The following values are all machine-learning estimates of the named functional's results, rather than calculations or measurements. Some random noise has been added.

We report the ML-r2SCAN segregation energy per dopant atom for interstitial O at the interface of Si(110) with an overlayer of Mo (bcc) (remark: an idealized interface) as -0.3 eV.
For Mg on the Ge sublattice at the Ge(111) face beneath a layer of Yb (fcc) (remark: an idealized interface), the dopant segregation energy expected from ML-r2SCAN is -1.10 eV.
With ML-r2SCAN, the interface segregation energy for an extra B atom between lattice sites sitting between the amorphous Al2Ti2O7 film and the Si(001) surface (remark: an idealized interface; a learned potential made the glass) is -2.3 eV.
Question: For a single Mo interstitial placed at the La-on-Si(110) interface (remark: an idealized interface), what is the interfacial segregation energy (energy at the preferred interface site, taking the semiconductor interior as zero) in ML-r2SCAN? Answer: -2.3 eV.
Going by ML-r2SCAN, the segregation energy (minimum dopant energy over interface sites minus its energy within the semiconductor) for the Mo interstitial where amorphous TaYO4 meets Si(001) (remark: an idealized interface; a learned potential made the glass) should be -0.2 eV.
For reference, the ML-r2SCAN segregation energy (dopant energy at the best interface site minus that inside the semiconductor) for an interface between V and Ge(110) containing S on the Ge sublattice (remark: an idealized interface) is about -3.34 eV.
The ML-r2SCAN number for the dopant segregation energy (best interface site relative to the semiconductor interior, negative if the interface is preferred) of the Mg/Si(001) heterointerface hosting the Cu interstitial (remark: an idealized interface) is about -1.34 eV.
This section concerns the Pt (fcc)/Si(111) interface with the Ta interstitial (remark: an idealized interface), whose interfacial segregation energy (energy at the preferred interface site, taking the semiconductor interior as zero) in ML-r2SCAN is -2.2 eV.
We consider Ga substituting for Ge at the Ge(001) face beneath a layer of Ca5Si3 (remark: an idealized interface), for which the ML-r2SCAN segregation energy is -0.5 eV.
With exchange and correlation described by ML-r2SCAN, the solute segregation energy (energy with the dopant at its preferred interface site less that with it in the semiconductor) for In occupying one Si site at the buried interface of PtGe2 (CaCl2 type)-covered Si(001) (remark: an idealized interface) is -1.2 eV.
Going by ML-r2SCAN, the segregation energy (negative when the best interface site is more stable than a site inside the semiconductor) for the Te_Si substitutional defect at the boundary between Si(001) and a film of amorphous Ga0.9Al0.1O1.5 (remark: an idealized interface; a learned potential made the glass) should be -1.5 eV.
We report the ML-r2SCAN segregation energy per atom (most stable interface position minus a position inside the semiconductor) for Nb3Sn on Si(001) with Mg on a host lattice site at the interface (remark: an idealized interface) as -2.4 eV.
Modelling As at a site normally held by Si in the interfacial region of amorphous B0.9Hf0.1O1.55/Si(001) (remark: an idealized interface; a learned potential made the glass) with ML-r2SCAN, one finds that the dopant segregation energy (positive if the dopant prefers the semiconductor interior to every interface site) is about -0.9 eV.
ML-r2SCAN puts the best-site segregation energy for Zn on the Si sublattice at the boundary between Si(001) and a film of amorphous Sc0.8Y0.2O1.5 (remark: an idealized interface; a learned potential made the glass) at -0.2 eV.
The ML-r2SCAN prediction for the energy of segregation (dopant at the optimal interface site minus dopant in the semiconductor) of F at an interstitial site at an interface site in the YIn (relaxed from COD 1539397)/Ge(110) stack (remark: an idealized interface) is about -2.90 eV.
The table lists the ML-r2SCAN interface segregation energy for Ni at an interstitial site at the interface between Er5Si3 and SiGe(001) (remark: an idealized interface) as -2.4 eV.
As for substitutional Mg on the Ge site where IrGe meets Ge(110) (remark: an idealized interface), the interfacial segregation energy with ML-r2SCAN comes out at -1.8 eV.
